ML-r²SCAN gives BaCoGe (space group P4/nmm, no. 129) a mean linear thermal expansion at 300 K of 16.3 ppm/K. an ML model of a learned potential gives amorphous Y48Si37Sc15 oxynitride with 21% N a density of 4.18 g/cm³.